Formula; Method; Remark; Static relative permittivity ε_r
melt-quenched amorphous C0.65Si0.28H0.07 (2.788 g/cc); ML-DFT-r2SCAN; a learned potential made the glass; 14.6
amorphous Al38La28Hf27W7 oxide; ML-DFT-r2SCAN; a learned potential made the glass; 16.6
melt-quenched amorphous In0.84P0.16O1.66; ML-DFT-r2SCAN; a learned potential made the glass; 14.4
melt-quenched amorphous In0.6Ga0.16Ge0.13W0.11O1.73; ML-DFT-r2SCAN; a learned potential made the glass; 14.6
melt-quenched amorphous Hf0.75W0.1Al0.08Lu0.07O2.025; ML-DFT-r2SCAN; a learned potential made the glass; 17.0
melt-quenched amorphous Zn0.57Zr0.17Sn0.13Ga0.13O1.365; ML-DFT-r2SCAN; a learned potential made the glass; 15.4
melt-quenched amorphous B0.71Al0.29OxNy (N/(N+O) = 0.43); ML-DFT-r2SCAN; a learned potential made the glass; 5.82
melt-quenched amorphous Sn0.65Mg0.17Zn0.1Hf0.08O1.73; ML-DFT-r2SCAN; a learned potential made the glass; 14.6